These calculated values have been blurred a little, so none is exact.

Approximate HSE06 | the Zr<sub>Si</sub>-K<sub>i</sub> associate in alpha-quartz SiO<sub>2</sub> | pairing energy for neutral pair from neutral constituents (> 0 is attractive) | 0.77 eV
The predicted pairing energy for neutral pair from neutral constituents (> 0 is attractive) for the Ca<sub>Ga</sub>-Ga<sub>i</sub> associate in monoclinic Ga<sub>2</sub>O<sub>3</sub>, using approximate HSE06, is about 4.86 eV.
When the Ge<sub>Zr</sub>-Hf<sub>Zr</sub> associate in monoclinic ZrO<sub>2</sub> (P2<sub>1</sub>/c) is treated with approximate HSE06, the pairing energy for neutral pair from neutral constituents (> 0 is attractive) is about 0.1 eV.
When the Be<sub>In</sub>-Si<sub>In</sub> associate in InP is treated with approximate HSE06, the pairing energy for neutral pair from neutral constituents (> 0 is attractive) is 1.8 eV.
Density functional theory with approximate HSE06 puts the pairing energy for neutral pair from neutral constituents (> 0 is attractive) for the Al<sub>Zr</sub>-Sc<sub>Zr</sub> associate in monoclinic ZrO<sub>2</sub> (remark: the host may rearrange around Al_Zr–Sc_Zr(0)) at 1.1 eV.
The table lists the approximate HSE06 pairing energy for neutral pair from neutral constituents (> 0 is attractive) for the C<sub>N</sub>-V<sub>N</sub> associate in β-Si<sub>3</sub>N<sub>4</sub> (P6<sub>3</sub>/m) as 2.3 eV.
For reference, the approximate HSE06 pairing energy for neutral pair from neutral constituents (> 0 is attractive) for the Hf<sub>Ga</sub>-V<sub>O</sub> associate in monoclinic Ga<sub>2</sub>O<sub>3</sub> is -0.84 eV.
Approximate HSE06 predicts the pairing energy for neutral pair from neutral constituents (> 0 is attractive) for B on Ga's site next to B on Ga's site in wurtzite GaN (P63mc) to be 0.16 eV.
Approximate HSE06 puts the pairing energy for neutral pair from neutral constituents (> 0 is attractive) for the Bi<sub>Si</sub>-S<sub>Si</sub> associate in Si at about 1.5 eV.
Within approximate HSE06, the pairing energy for neutral pair from neutral constituents (> 0 is attractive) for the Lu<sub>Hf</sub>-Mg<sub>Hf</sub> associate in monoclinic HfO<sub>2</sub> (P2<sub>1</sub>/c) (remark: the host may rearrange around Lu_Hf–Mg_Hf(0)) comes to about 0.8 eV.
The pairing energy for neutral pair from neutral constituents (> 0 is attractive) that approximate HSE06 assigns to the Sn<sub>Ga</sub>-V<sub>In</sub> associate in InGaZnO<sub>4</sub> (P2/m, ordered mixed crystal) (remark: Sn_Ga–v_In(0) can rearrange into a lower defect; Sn_Ga–v_In can rearrange into a lower defect; the host may rearrange around v_In(0)) is 2.44 eV.
The predicted pairing energy for neutral pair from neutral constituents (> 0 is attractive) for the Si<sub>Sb</sub>-Si<sub>Sb</sub> associate in GaSb, using approximate HSE06, is -0.4 eV.
Density functional theory with approximate HSE06 puts the pairing energy for neutral pair from neutral constituents (> 0 is attractive) for the B<sub>Si</sub>-P<sub>C</sub> associate in 4H-SiC (P6<sub>3</sub>mc) (remark: B_Si–P_C(0) can rearrange into a lower defect) at 5.03 eV.
The short answer is that the approximate HSE06 pairing energy for neutral pair from neutral constituents (> 0 is attractive) for Ag on Zn's site next to Si on Zn's site in wurtzite ZnO (P63mc) is 2.73 eV.
For the Zn<sub>Ga</sub>-V<sub>As</sub> associate in GaAs (remark: v_As can rearrange into a lower defect), the pairing energy for neutral pair from neutral constituents (> 0 is attractive) expected from approximate HSE06 is about 1.52 eV.
Q: What is the approximate HSE06 pairing energy for neutral pair from neutral constituents (> 0 is attractive) for the Y<sub>Hf</sub>-V<sub>O</sub> associate in ordered Hf<sub>0.5</sub>Zr<sub>0.5</sub>O<sub>2</sub> (Pc, ordered mixed crystal)? A: 3.75 eV.
